Estimated by a model fitted to DFT

{"compound": "fcc Cu (111)/tetragonal BaWO4 (101) interface", "method": "surrogate r2SCAN+rVV10", "remark": "this method failed a lab check: work of separation", "work of separation [J/m²]": 0.5}
{"compound": "cubic RuAl (100)/α-V2C (110) interface", "method": "surrogate r2SCAN+rVV10", "work of separation [J/m²]": 6.39}
{"compound": "cubic CsPbF3 (100)/cubic Ca3SnO (100) interface", "method": "surrogate r2SCAN+rVV10", "work of separation [J/m²]": 0.76}
{"compound": "tetragonal Ba4Sb2O (001)/monoclinic YTaO4 (001) interface", "method": "surrogate r2SCAN+rVV10", "work of separation [J/m²]": 0.92}
{"compound": "hexagonal ZnO (10-10)/trigonal MgO2H2 (0001) interface", "method": "surrogate r2SCAN+rVV10", "work of separation [J/m²]": 0.92}
{"compound": "cubic LiBr (100)/cubic ScNiSb (100) interface", "method": "surrogate r2SCAN+rVV10", "work of separation [J/m²]": 0.55}
{"compound": "tetragonal Ta2Ni (101)/η′-Cu6Sn5 (100) interface", "method": "surrogate r2SCAN+rVV10", "work of separation [J/m²]": 3.53}
{"compound": "TiN(001) on Ni2B(112) (CuAl2 structure)", "method": "surrogate r2SCAN+rVV10", "remark": "this method has passed no lab check, and failed one on pairs that react", "work of separation [J/m²]": 2.44}